Within ML-r2SCAN, Li3Np4Nb2Te4Se6 in I4/mmm is found to have a crystal binding energy relative to isolated atoms of 4.53 eV per atom.
TiFeSb2 in P-3m1, No. 164 was studied in ML-r2SCAN, where its crystal binding energy relative to isolated atoms equals 3.85 eV per atom.
Within ML-r2SCAN, Pt3Si2 in R-3c, No. 167 is found to have a crystal binding energy relative to isolated atoms of 5.88 eV per atom.
Zn2Be7O8 in P-4m2 was studied in ML-r2SCAN, where its crystal binding energy relative to isolated atoms equals 5.60 eV per atom.
Within ML-r2SCAN, Ag8Ga2Al in C2/m is found to have a crystal binding energy relative to isolated atoms of 2.93 eV per atom.
HgGa2Cl8 in C2/c, No. 15 was studied in ML-r2SCAN+rVV10, where its crystal binding energy relative to isolated atoms equals 2.77 eV per atom.
ordered Ge0.25Si0.75C in Pmn21, No. 31 was studied in ML-r2SCAN, where its crystal binding energy relative to isolated atoms equals 6.13 eV per atom.
Within ML-r2SCAN+rVV10, La2YTe4 in I-42d, No. 122 is found to have a crystal binding energy relative to isolated atoms of 5.01 eV per atom.